ML estimates for possibly hypothetical materials (not first-principles results)

amorphous Sb5As90Se5 by ML-r2SCAN with HSE06's shift (remark: a learned potential made the glass; this method failed a lab check) => predicted optical gap E_opt from Tauc extrapolation 0.76 eV